Estimates, from a fitted model

# ML-estimated volume per atom [Å³]
Na4HgTe3S: 29.2
LiEuSn: 26.6
Cu2Br2O: 20.0
NbMnO3N: 12.38
Sb3I3F16: 19.66
AlK10C4Br3O (space group P21/c, #14): 28.9
ErKRbTe3: 38.0
HgHClO: 16.33